{"compound": "BaLa2Cr7TeO18", "space_group": "C2", "system": "at a temperature of 300 K", "method": "ML-r2SCAN+U", "tunnelling percent of conductivity": 11.2}
{"compound": "Cu2CdGeSe4", "space_group": "Pmn21", "system": "at 300 K", "method": "ML-r2SCAN meta-GGA", "tunnelling percent of conductivity": 3.8}
{"compound": "BaMnSn2S6", "space_group": "C2/c", "system": "at a temperature of 300 K", "method": "ML-r2SCAN meta-GGA", "tunnelling percent of conductivity": 19.7}
{"compound": "RhTaO4", "space_group": "P21/m", "system": "at a temperature of 300 K", "method": "ML-r2SCAN meta-GGA", "tunnelling percent of conductivity": 1.6}
{"compound": "W8O23(O2)", "space_group": "P3112", "system": "at a temperature of 300 K", "method": "ML-r2SCAN meta-GGA", "tunnelling percent of conductivity": 14.7}
{"compound": "FeCoCu2Ni2F12", "space_group": "P21/c", "system": "at a temperature of 300 K", "method": "ML-r2SCAN+U", "tunnelling percent of conductivity": 18.9}
{"compound": "Ga2Ge2O7", "space_group": "P41212", "system": "at a temperature of 300 K", "method": "ML-r2SCAN meta-GGA", "tunnelling percent of conductivity": 9.9}
{"compound": "ZnInBiS4", "space_group": "I-4", "system": "at a temperature of 300 K", "method": "ML-r2SCAN meta-GGA", "tunnelling percent of conductivity": 10.7}